# Learned estimates of DFT results for possibly hypothetical materials (not simulated directly)

With ML-r²SCAN, we obtain for amorphous strontium indium oxide (Sr<sub>0.77</sub>In<sub>0.23</sub>O<sub>1.115</sub>) (remark: a learned potential made the glass) a static relative permittivity of 13.9. Calculations on Y2AlCd2Ga5RePd2 in P-42m with ML-r²SCAN yield a heat of formation of -0.47 eV/atom. Calculations on Ag<sub>2</sub>FeAsS<sub>4</sub> in Pc with ML-r²SCAN yield a m<sub>h</sub>* of 2.72 m_e. Calculations on KLaTiO4 in P-421m with ML-r²SCAN yield a m<sub>h</sub>* of 4.5 m_e. Calculations on Al<sub>2</sub>(PS<sub>4</sub>)(SH)<sub>3</sub> in C2/m with ML-r²SCAN yield a m<sub>h</sub>* of 2.10 m_e. With ML-r²SCAN+rVV10, we obtain for the trigonal Ta<sub>2</sub>C(01-11)/cubic Cu<sub>3</sub>NbS<sub>4</sub>(100) interface (remark: this method failed a lab check) a work of separation of 1.66 J m-2. Calculations on amorphous SiO<sub>2</sub>/HfO<sub>2</sub> with a mixed-oxide dipole layer (50% W, 50% Sr) with ML-r²SCAN (remark: a learned potential made the glass; this method failed a lab check; the HfO2 is largely crystalline) yield a gate threshold voltage shift of -0.669 V. Calculations on amorphous gallium magnesium zinc oxide (Ga<sub>0.47</sub>Mg<sub>0.33</sub>Zn<sub>0.2</sub>O<sub>1.235</sub>) with ML-r²SCAN (remark: a learned potential made the glass) yield a static relative permittivity of 11.1. Calculations on cubic TiN(100) deposited on cubic Mg<sub>3</sub>P<sub>2</sub>(100) with ML-r²SCAN+rVV10 with HSE06 band edges (remark: this method failed a lab check) yield an electron injection barrier of 0.57 eV. With ML-r²SCAN with hybrid band edges, we obtain for a-Zr<sub>0.6</sub>Sr<sub>0.4</sub>O<sub>1.6</sub>/GaN (remark: a learned potential made the glass; this method failed a lab check) a conduction-band offset ΔE<sub>c</sub> (barrier for electrons) of 1.77 eV. Calculations on a dilute Mo impurity in Sn in I4<sub>1</sub>/amd with ML-r²SCAN yield a solution energy relative to the elemental solute of 2.18 eV. With ML-r²SCAN+rVV10, we obtain for Tl3CrGe2Se7 in Pnma a shear modulus μ of 13.2 GPa.